Estimates for ideal, clean interfaces

bcc Li(110)/orthorhombic Ta₅B₆(010) was studied in ML-r2SCAN+rVV10, where its interfacial work of separation equals 2.7 J/m².

Within ML-r2SCAN+rVV10, cubic MgAg(100)/orthorhombic Te₂SO₇(110) (remark: this method failed a lab check: work of separation) is found to have an interfacial work of separation of 1.7 J/m².

Cu3Au-type PaIr₃(111)/hexagonal CuS(0001) was studied in ML-r2SCAN+rVV10, where its interfacial work of separation equals 2.4 J/m².

fcc Pt(111)/cubic LaNi₂(111) was studied in ML-r2SCAN+rVV10, where its interfacial work of separation equals 4.1 J/m².

tetragonal Ti₄O₅(100)/cubic NbC(100) was studied in ML-r2SCAN+rVV10, where its interfacial work of separation equals 2 J/m².

Within ML-r2SCAN+rVV10, B2 TiTc(110)/cubic YN(100) (remark: this method failed a lab check: work of separation) is found to have an interfacial work of separation of 2 J/m².

Within ML-r2SCAN+rVV10, orthorhombic PdGe(101)/TiSi₂(010) [Cmcm] is found to have an interfacial work of separation of 2.7 J/m².

Within ML-r2SCAN+rVV10, A15 Cr₃Si(100)/cubic YPd₃(100) is found to have an interfacial work of separation of 3.8 J/m².